Predictions of a model fitted to DFT for known or invented materials (not calculations).

[ML-DFT-r2SCAN] triclinic Zr6Ir8Os8Au7 (P-1): shear modulus = 98 GPa
[ML-r2SCAN with hybrid band edges] amorphous La0.8Mg0.2O1.4 on monolayer WS2 (remark: a learned potential made the glass; this method failed a lab check): electron barrier = 3.4 eV
[ML-DFT-r2SCAN] amorphous SiO2/HfO2 with an oxide layer of Th, at 3.6×10¹⁴ cations/cm² (remark: a learned potential made the glass; this method failed a lab check; the HfO2 is largely crystalline): threshold shift = -0.41 V
[ML-r2SCAN+rVV10 with HSE06 band edges] 1L phosphorene on an Ir(111) electrode (remark: this method failed a lab check): electron barrier = 0.4 eV
[ML-DFT-r2SCAN] triclinic MgIn2(BO3)2 (P-1): electron effective mass = 0.8 m_e
[ML-r2SCAN with HSE06 band edges] film of V3Sb on Ge(110) (remark: this method failed a lab check): electron barrier = 0.6 eV
[ML-r2SCAN+rVV10] non-crystalline germanium-tellurium-sulfur (59 at.% Ge, 34 at.% Te and 7 at.% S) (remark: a learned potential made the glass): Young's modulus = 38 GPa
[ML-DFT-r2SCAN] non-crystalline Si-Ge-B-O (cation ratio Si:Ge:B = 44:34:22) (remark: a learned potential made the glass): static dielectric constant = 4.3
[ML-r2SCAN+rVV10] non-crystalline Mg-Si-P-O (cation ratio Mg:Si:P = 47:40:13) (remark: a learned potential made the glass): formation energy = -2.9 eV/atom
[ML-DFT-r2SCAN] non-crystalline Si25La11.2O57.4N6.4 (remark: a learned potential made the glass): static dielectric constant = 10
[ML-r2SCAN+rVV10 with HSE06 band edges] monoclinic Ag2In2Se3S (C2), strontium at the silver position (Sr_Ag) (remark: further charges may be stable): transition level above valence band (+1/0) = 1.1 eV
[ML-DFT-r2SCAN] orthorhombic ZrMg5Au6 (Cmmm): estimated band gap = 0.0 eV
[ML-r2SCAN+rVV10] film of Rh(111) on O-terminated PtCoO2(01−11) (remark: this method failed a lab check): work of separation = 2.7 J/m²
[ML-r2SCAN+U] Li2SrSiO4 (Pmn21): shear modulus = 45 GPa
[ML-HSE06+SOC] Si0.75Ge0.125Sn0.125/Si1−xGex (x = 0.875) interface, pseudomorphic on Ge(110) (remark: this method failed a lab check): hole barrier from the first layer into the second = -0.3 eV
[ML-DFT-r2SCAN] tetragonal Nb2MoSi2 (P4/mbm): shear modulus = 125 GPa
[ML-r2SCAN with hybrid band edges] amorphous Y2O3 on GaN (remark: a learned potential made the glass; this method failed a lab check): electron barrier = 1.3 eV
[ML-DFT-HSE06] tetragonal AgMgGaSe3 (I-42d): estimated band gap = 1.9 eV
[ML-DFT-r2SCAN] PdO2 (Fd-3m): electronic permittivity by r2SCAN = 7.8
[ML-r2SCAN+rVV10 with HSE06 band edges] tetragonal ZnGa2Te4(001) on top of cubic SiGe(110): valence offset (film less substrate) = -0.6 eV
[ML-DFT-r2SCAN] monoclinic RbNaNd2W4O16 (C2/c): hole mass = 5 m_e
[an ML model of a learned potential] non-crystalline germanium-arsenic-tellurium-selenium (21 at.% Ge, 43 at.% As, 9 at.% Te and 27 at.% Se): density = 4.6 g/cm³
[ML-r2SCAN+rVV10, quasi-harmonic to first order] orthorhombic Pr2Cd2HgSb4 (Pnma): mean linear thermal expansion at 300 K by r2SCAN = 15 10⁻⁶/K
[ML-HSE06+SOC] In0.5625Ga0.4375As0.75Sb0.25/Al0.75Ga0.25As0.0625Sb0.9375 interface, pseudomorphic on ZnTe(001) (remark: this method failed a lab check): electron barrier from the first layer into the second = 1.2 eV
[ML-r2SCAN with HSE06 band edges] orthorhombic Y3GaS6 (Cmc21), hydrogen in an interstitial position (H_i), under the most favorable growth conditions for the defect (remark: further charges may be stable): formation energy with Fermi level in mid gap = 1.5 eV
[ML-r2SCAN with HSE06 band edges] cubic InBi3P4 (P-43m), phosphorus vacancy (V_P), under the most favorable growth conditions for the defect (remark: further charges may be stable): formation energy with Fermi level in mid gap = 1.1 eV
[ML-r2SCAN+rVV10] monoclinic Nb6C5(11-1) on top of cubic RuAl(111) (remark: this method failed a lab check): work of separation = 5.0 J/m²
[ML-r2SCAN+rVV10 with HSE06 band edges] Pm-3m ScPd3(100) on R3m Sb2TeSe2(0001) (remark: this method failed a lab check): electron barrier = -0.1 eV
[ML-r2SCAN+rVV10 with HSE06 band edges] Co(0001) on HfO2(100) (polar orthorhombic hafnia structure): electron barrier = 2.1 eV
[ML-DFT-r2SCAN] orthorhombic Y3HfTl3Cu4W6O28 (Fdd2): electron effective mass = 1.9 m_e
[ML-DFT-r2SCAN] film of LuB2 on Ge(111): interface energy = 1.0 J/m²
[ML-r2SCAN+U] CaFe(CO3)2 (P-1): estimated band gap = 3.4 eV